ML-DFT-r2SCAN gives Cd4Dy3O23P7 (P21/c) a bulk modulus of 86 GPa. ML-DFT-r2SCAN gives Ti8SiSnMo8 (I-4) a formation energy of -0.20 eV per atom. ML-r2SCAN+rVV10 with HSE06 band edges gives I4/mmm Pt2Si(101) on P-3m1 CaMg2As2(10-11) (remark: this method failed a lab check) an electron barrier of 1.12 eV. ML-RPBE predicts that a (131) slab of CuIn5 (Cmmm) has an adsorption energy of O by RPBE of 0.72 eV. ML-r2SCAN+rVV10 with HSE06 band edges gives Bi on Ge's site in Ag2CdGeSe4 (I-42m) (remark: further charges may be stable) a transition level above valence band (+1/0) of 0.53 eV. ML-r2SCAN+rVV10 predicts that the (2-1-12) surface of PdCrSe3 (P-31m) has a surface energy of 0.67 J/m². ML-r2SCAN, quasi-harmonic to first order gives Sc4TaC4 (I4/m) a mean linear thermal expansion at 300 K by r2SCAN of 6.7 10⁻⁶/K. ML-DFT-r2SCAN predicts that a (111) slab of HfNi2Pt3 (Cmmm) has a work function of 4.55 eV.